A fitted model's guesses for materials that may not exist (not simulated directly)

tetragonal GeO2(100)/cubic OsSi(110) junction
functional: ML-r²SCAN+rVV10 with HSE06 band edges
valence band offset (GeO2 relative to OsSi): -3.51 eV

junction between In0.25Al0.625Ga0.125Sb and In0.3125Ga0.6875As0.1875Sb0.8125, strained to In0.625Ga0.375As0.5625Sb0.4375 (001)
functional: ML-HSE06 + spin-orbit coupling
remark: this method failed a lab check
valence band offset (In0.25Al0.625Ga0.125Sb relative to In0.3125Ga0.6875As0.1875Sb0.8125): -0.15 eV

Ba3Pd5Al6 in #59
functional: ML-r2SCAN
intraband plasma frequency: 3.24 eV

LuNiS3 in #14, Lu_Ni–Ni_Lu double antisite, charge: 0
functional: ML-r²SCAN+U
antisite pair formation energy (nearby sites): 2.39 eV

Cs4BeO3 in #4
functional: ML-r²SCAN+rVV10
hole mass: 9.0 m_0

tetragonal Zn3P2(001)/cubic PbTe(110) junction
functional: ML-r²SCAN+rVV10 with HSE06 band edges
valence band offset (Zn3P2 relative to PbTe): 0.59 eV

SrMg3MnAl2CuSe9 in #4
functional: ML-r²SCAN+rVV10
estimated band gap: 0.37 eV

dysprosium indate (DyInO3) in #33
functional: ML-r2SCAN
αV/3 at 300 K: 7.8 ppm/K